Estimates, from a fitted model

Columns: ML-estimated point of fusion [K]; ML-estimated modulus of compression [GPa]; ML-estimated highest optical phonon frequency [wavenumbers]; ML-estimated Debye θ [K]
Sb0.9Al0.1I3 is 470 10.0 232 107
Si2V3 is 2200 192 524 647
Cl4SrZn is 850 30.5 295 217
NdTeH (P4/nmm) is 1700 68 712 279
CsH2LuS3 is 890 20.8 1903 184
Cl9PSe is 310 9.3 589 156
Au2Li5 (R-3m) is 850 39.4 396 219
AlRh2 is 1900 210 335 382
Cl2O8Zn (P-3m1) is 490 28.1 1212 317
Co2La is 1300 95 228 212
Co4GaSb8 is 1100 104 277 315
Ba2IrRu2O8 is 1600 119 714 315
CrO4 is 320 13.6 1105 228
AgCo0.9Cu0.1O2.06 is 1500 165 646 350
H16Ir13Ru is 1100 217 1092 327
CNb2 (P-3m1) is 2800 229 634 489
BrPt (Im-3m) is 770 32.3 240 132
Ge2RhYb (Cmcm) is 1500 111 260 230
GeNRh is 1300 213 609 466
BCuTb is 1400 107 553 329
SrY2 is 1200 26.4 133 191
Al9Ni2 is 1000 104 386 486
Zn4DyFe is 1200 95 251 316
LaMn2 is 1200 55 235 215